Machine-learning estimates, not calculations

[ML-predicted r2SCAN+rVV10] Pd (111) on a SnNb2O6 (100) substrate (remark: this method failed a lab check: work of separation): work of interfacial separation = 1.41 J/m2
[ML-predicted r2SCAN+rVV10] Sr2Ru3O10 (10-1) on a CoAsS (100) substrate (remark: this method failed a lab check: work of separation): work of interfacial separation = 1.88 J/m2
[ML-predicted r2SCAN+rVV10] ZrAl3 (101) on a Ti2GaC (0001) substrate: work of interfacial separation = 3.63 J/m2
[ML-predicted r2SCAN+rVV10] SrN2O6 (110) on an AlP (110) substrate: work of interfacial separation = 0.57 J/m2
[ML-predicted r2SCAN+rVV10] Sb (0001) on a TaN (10-11) (P-6m2) substrate: work of interfacial separation = 2.63 J/m2
[ML-predicted r2SCAN+rVV10] CoSi (110) on a TiS3 (001) substrate (remark: this method failed a lab check: work of separation): work of interfacial separation = 1.02 J/m2
[ML-predicted r2SCAN+rVV10] Ta2AlC (0001) on a Dy (10-10) substrate: work of interfacial separation = 3.27 J/m2
[ML-predicted r2SCAN+rVV10] R-3c AlF3(10-14) on Fm-3m K2Te(110): work of interfacial separation = 0.55 J/m2
[ML-predicted r2SCAN+rVV10] Zr5Te4 (100) on an AgCuS (010) substrate (remark: this method failed a lab check: work of separation): work of interfacial separation = 1.02 J/m2
[ML-predicted r2SCAN+rVV10] I4/mmm Ba2ZnN2(001) on Cmc21 Sr2Nb2O7(010): work of interfacial separation = 0.75 J/m2
[ML-predicted r2SCAN+rVV10] K2PdCl6 (100) on a cubic GeTe (100) substrate: work of interfacial separation = 0.18 J/m2
[ML-predicted r2SCAN+rVV10] In (101) on a SrCuAs (0001) substrate (remark: this method failed a lab check: work of separation): work of interfacial separation = 1.16 J/m2